| formula | symmetry | case | functional | remark | result |
|---|---|---|---|---|---|
| GeNbO3F | P21/c | - | ML-r2SCAN+rVV10 | - | predicted band gap 2.45 eV |
| amorphous Ge36Sb8Te56 | - | - | ML-r2SCAN+D3 | a learned potential made the glass | predicted gap without tail states 0.94 eV |
| SrZr0.5Ti0.5O3–KNbO3 heterointerface grown on BaSnO3(001) | - | - | an ML model of a dielectric-dependent hybrid + spin-orbit coupling | this method failed a lab check | electron barrier from the first layer into the second -1.38 eV |
| crystalline ZrN on top of a-ZrO2, with 7 O/nm² at the interface | - | - | ML-r²SCAN | a learned potential made the glass | unrelaxed work of separation 4.94 J/m² |
| O16ThTi7 | I-4m2, No. 119 | one titanium and one thorium atom with their lattice sites swapped, charge: 0 | ML-r²SCAN | - | energy to exchange two nearby atoms 1.70 eV |
| bcc Cr | - | dilute-limit Pd incorporation | ML-r²SCAN | - | heat of solution from its element 0.51 eV |
| KMo2Nb3O14 | R-3m, No. 166 | - | ML-HSE06 | - | predicted band gap 3.58 eV |
| IrO2(110) contact to 1L Bi2Se3 | - | - | ML-r2SCAN+rVV10 with HSE06 band edges | this method failed a lab check | electron barrier -0.23 eV |
| (041)-oriented Ir2LaSi surface | Cmcm, No. 63 | - | ML-RPBE | - | adsorption energy of O by RPBE -0.92 eV |
| Ru2Si–β-Ga2O3(100) interface | - | - | ML-r2SCAN with HSE06 band edges | this method failed a lab check | electron barrier 0.42 eV |
| (1-11)-oriented C14H11F6N2OP surface | P-1, No. 2 | - | ML-r2SCAN+rVV10 | - | surface energy 0.13 J/m2 |
| AgYTe2(101)/Cu2O(110) | - | - | ML-r2SCAN+rVV10 with HSE06 band edges | - | valence offset (film less substrate) 0.26 eV |
| Ag5In7Sr | Imm2, No. 44 | neutral point defect Va(Ag), μ_Ag at the Ag-rich limit | ML-r²SCAN | - | defect formation energy 0.33 eV |
| B0.86Nb0.14O1.64 glass | - | - | ML-r2SCAN+rVV10 | a learned potential made the glass | formation energy -2.58 eV/atom |
| YTe–AlP(110) interface | - | - | ML-r2SCAN with HSE06 band edges | this method failed a lab check | electron barrier 0.63 eV |
| amorphous Si54K30Ag16 oxide | - | - | ML-r²SCAN | a learned potential made the glass | static dielectric constant 6.71 |
| (112)-oriented AlPd2Zn surface | I4/mmm, No. 139 | - | ML-BEEF-vdW, on RPBE's structures | - | adsorption energy of H by BEEF-vdW -0.08 eV |
| C-terminated MoC(0001) with an Ir(001) overlayer | - | - | ML-r2SCAN+rVV10 | this method failed a lab check | work of separation 6.35 J/m² |
| Y(ClO4)3 | P63/m | - | ML-r2SCANh | - | static permittivity 5.90 |
| K0.5Ag0.5NbO3–KTa0.25Nb0.75O3 heterointerface grown on SrTiO3(001) | - | - | an ML model of a dielectric-dependent hybrid + spin-orbit coupling | this method failed a lab check | electron barrier from the first layer into the second -0.03 eV |
| a-Al0.5Ta0.5O1.45N0.36 deposited on 1L MoSe2 | - | - | ML-r2SCAN with hybrid band edges | a learned potential made the glass; this method failed a lab check | electron barrier 0.84 eV |
| CaRh6Al5 | Cmmm | neutral Ca vacancy, Ca-rich | ML-r²SCAN | - | defect formation energy 2.02 eV |
| Ti2SiO6 | P-31m | (021) surface | ML-r2SCAN+U+rVV10 | - | surface energy 1.17 J/m2 |
| PdH on InAlP2(110) | - | - | ML-r²SCAN | - | interface energy -0.34 J/m² |